Machine-learning estimates, not calculations

Crystal	Theory	Remark	W_sep [J/m2]
MgAl2O4(110) with a PtSb(10-10) overlayer	ML-r2SCAN+rVV10	this method failed a lab check: work of separation	0.87
PbI2(0001) with a MnIr(101) overlayer	ML-r2SCAN+rVV10	this method failed a lab check: work of separation	0.56
Ir(111) with a Nb2AlC(0001) overlayer	ML-r2SCAN+rVV10	-	6.28
Pm-3m NbRh3(110) on P63/mmc MnBi(10-10)	ML-r2SCAN+rVV10	-	2.99
R-3m Y2C(10-14) on P4/nmm LaOBr(001)	ML-r2SCAN+rVV10	this method failed a lab check: work of separation	0.51
CdO(100) with a Sr3V2O8(0001) overlayer	ML-r2SCAN+rVV10	-	0.67
P63/mmc AuSn(0001) on Fm-3m Ni(111)	ML-r2SCAN+rVV10	-	2.76
NaRhO2(0001) with a Ti5Al2C3(0001) overlayer	ML-r2SCAN+rVV10	this method failed a lab check: work of separation	0.91
NbSi2(10-11) with a Rh2P(111) overlayer	ML-r2SCAN+rVV10	-	3.18
ThSe2(100) with a ThRh3(100) overlayer	ML-r2SCAN+rVV10	this method failed a lab check: work of separation	2.57
Im-3m Fe(110) on I4/mmm TiAl3(001)	ML-r2SCAN+rVV10	-	4.43
RuAl(110) on top of PtSi(111) (MnP type)	ML-r2SCAN+rVV10	this method has passed no lab check, and failed one on pairs that react	3.62
InAs(110) with a Pd(100) overlayer	ML-r2SCAN+rVV10	this method failed a lab check: work of separation	2.71
ThIr5(0001) with a Ti(0001) overlayer	ML-r2SCAN+rVV10	-	6.8
Co2Al9(001) with a TaAs(101) overlayer	ML-r2SCAN+rVV10	-	3.11
YRh2(110) with a TbMg(110) overlayer	ML-r2SCAN+rVV10	-	3.29